To the reader: each result here is what a machine-learned model estimates the named functional would give, not a calculation or measurement. Some random noise has been added.

With the ML-estimated HSE06 functional, the binding energy (cost of moving the two defects far apart, all species neutral) for substitutional Zn on the Si site immediately neighbouring Ni at an interstitial site in silicon works out to 1.54 eV.
The table lists the ML-estimated HSE06 binding energy (drop in energy from two distant neutral defects to one neutral pair) for the Ni_Zr substitutional defect paired with a single Ni atom replacing Zr at nearest-neighbour distance in monoclinic ZrO2 as 0.9 eV.
For Ag(111) deposited over O at a dose of 1.3e15 cm^-2 on SrO-ended SrTiO3(001) (cubic perovskite structure) (remark: not checked against measurements), we find the ML-estimated r2SCAN relaxed work of adhesion to be 0.64 J/m2.
With the ML-estimated HSE06 functional, the interstitial trapping energy (energy before capture minus energy after, neutral charge states throughout) for Si containing the Zn_i defect attached to a vacancy with one In on neighbouring lattice sites works out to 3.74 eV.
If you need the pair binding energy for Si containing one Pd atom in an interstitial position and a single Sc interstitial as nearest neighbours (remark: all defects neutral), ML-estimated HSE06 gives 1.2 eV.
As for Sn(100) deposited over an amount of F equivalent to 1/3 ML on antifluorite-type Li2O(111) (remark: not checked against measurements), the relaxed interfacial work of separation with ML-estimated r2SCAN comes out at 0.1 J/m2.
The ML-estimated r2SCAN result for the segregation energy (energy change on moving the dopant from inside the semiconductor to its most stable interface site) of the Cu interstitial placed at the YGe-on-Si(111) interface (remark: an idealized interface) is -1.9 eV.
Checked the ML-estimated HSE06 neutral-pair binding energy (positive when the pair is more stable than its separate neutral parts) for the first-neighbour pair formed by the O_As substitutional defect and Mn at an interstitial site in zinc-blende GaAs and got 1.5 eV.
ML-estimated r2SCAN+rVV10 predicts the separation energy per unit area (after relaxation, impurity kept on the side that minimizes the energy) for the Pt(001)/ZrO2(001) (tetragonal zirconia structure) interface after the addition of an amount of S equivalent to 0.88 ML (remark: this method failed a lab check: a work of adhesion's change between two substrates) to be 0.4 J/m2.
Checked the ML-estimated HSE06 neutral complex binding energy for the nearest-neighbour configuration of one Au atom in place of a host Si atom and the Te_C substitutional defect in 3C-SiC and got about 2.90 eV.
Applied to the first-neighbour pair formed by Cu at an interstitial site and an extra Co atom between lattice sites in HfO2 (Pca21) (remark: all defects neutral), ML-estimated HSE06 gives the defect-defect binding energy as 0.16 eV.
For Sb at a site normally held by O with the Sc_i defect as its nearest neighbour in BeO (P63mc), the binding energy (energy released when two neutral defects form a neutral pair) at the ML-estimated HSE06 level of theory is 3.68 eV.
Entry for As on the Si sublattice at the interface of Pd on Si(001) (remark: an idealized interface): ML-estimated r2SCAN dopant segregation energy (positive if the dopant prefers the semiconductor interior to every interface site) = -0.5 eV.
Note on the YB12/Si(110) interface with Co at an interstitial site (remark: an idealized interface): segregation energy per dopant atom with ML-estimated r2SCAN is -1.22 eV.
Entry for S substituting for Si where ZrGe (FeB type) meets SiGe(001) (remark: an idealized interface): ML-estimated r2SCAN interfacial segregation energy = about -2.6 eV.
